These calculated values have been blurred a little, so none is exact.

Estimated conduction offset (film less substrate) for tetragonal CuAlS2(110) on monoclinic SrSiO3(11-1) (approximate r²SCAN+rVV10 with HSE06 band edges): about -1.3 eV.
Property: segregation energy (from the interior of Si); system: the Cu interstitial at the interface between Ge and the Si(110) substrate (0.8×10¹⁴ per cm²) (remark: another sort of site lies lower); approximate r2SCAN meta-GGA value: 0.00 eV.
Using approximate r2SCAN meta-GGA, we find that the energy relative to the main interface site (in place of Si, in the first atomic layer of Si) for lead occupying Ge or Si lattice sites at the interface of germanium on (110)-oriented silicon (1.59×10¹⁴ per cm²) is about 0.0 eV.
If you need the upper bound on the migration barrier (in all three dimensions) for Ga interstitial migration in LaAlO3 (lanthanum aluminate) (R-3c, #167, rhombohedral, charge state +3), approximate r2SCAN meta-GGA gives 1.09 eV.
Checked the approximate HSE06 + spin-orbit coupling shift of the electron barrier for the C_Ge substitutional defect with 3 Ti, 1 Ge and 1 Si nearest neighbors at site 3 in plane 1 of Si0.5Ge0.5/a-Ti0.50(Si,Ge)0.50 interface sample 13 and got 0.28 eV.
Here the binding energy (positive if they attract) (between neutral defects) for Ti_Hf–F_O in hafnon (hafnium silicate) is given by approximate HSE06 hybrid DFT as about 3.0 eV.
What does approximate HSE06 hybrid DFT give for the binding energy (positive if they attract) (between neutral defects) of S on O's site next to Si on Hf's site in monoclinic HfO2 (P21/c) (remark: a level of S_O–Si_Hf may be missing)? about 1.6 eV.
With approximate HSE06 hybrid DFT, the segregation energy (from the interior of Si0.75Ge0.25) for Zn in place of Ge or Si at the interface of Si on Si0.75Ge0.25(001) (1.66×10¹⁴ per cm²) (remark: the alloy is an ordered stand-in) is about -0.09 eV.
Result for Mg on Zn's site next to S on O's site in wurtzite ZnO (P63mc), approximate PBE0 level, metastable transition level above valence band (+1/0): 0.2 eV.
This section concerns the Al0.25Ga0.75N/GaN(0001) heterostructure with an interfacial N atom replaced by Sb (2.85×10¹⁴ per cm²), whose energy relative to the main interface site (in place of N, in the second atomic layer of GaN) in approximate r2SCAN meta-GGA is 0.01 eV.
The value we adopt for the approximate r²SCAN with HSE06 band edges hole barrier of Ti on β-Ga2O3(-201) (remark: this method failed its lab check) is 4.3 eV.
